- Pm-3m BaZrO3(110) on Pn-3m SiC2N4(110): ML-r2SCAN+rVV10 (remark: this method failed a lab check) work of separation 1.00 J m⁻²
- Ge(110) (Fd-3m) on a KCl(100) (Fm-3m) substrate: ML-r2SCAN+rVV10 (remark: this method failed a lab check) work of separation 0.18 J m⁻²
- Ti5Al2C3(0001) (R-3m) on a LiH(100) (Fm-3m) substrate: ML-r2SCAN+rVV10 (remark: this method failed a lab check) work of separation 1.71 J m⁻²
- ZnTe(110) (F-43m) on a ZrS2(0001) (P-3m1) substrate: ML-r2SCAN+rVV10 (remark: this method failed a lab check) work of separation 0.19 J m⁻²
- SrIn2O4(100) (Pnma) on an Al5C3N(0001) (P6_3/mmc) substrate: ML-r2SCAN+rVV10 (remark: this method failed a lab check) work of separation 1.65 J m⁻²
- Ag(100) (Fm-3m) on a Se(10-10) (P3_121) substrate: ML-r2SCAN+rVV10 (remark: this method failed a lab check) work of separation 0.95 J m⁻²
- InN(11-20) (P6_3mc) on a LaAlO3(01-12) (R-3c) substrate: ML-r2SCAN+rVV10 (remark: this method failed a lab check) work of separation 1.60 J m⁻²
- InGa3N4(010) (Cm) [wurtzite (11-20)] on a Si3N4(10-10) (P31c) substrate: ML-r2SCAN+rVV10 (remark: this method failed a lab check) work of separation 2.39 J m⁻²